Estimated by a model fitted to DFT

[ML-predicted r2SCAN+rVV10] film of DyH₂(111) on TaB(010): work of separation = 3.15 J/m^2
[ML-predicted r2SCAN+rVV10] film of ThTe(111) on AcH₂(111): work of separation = 1.14 J/m^2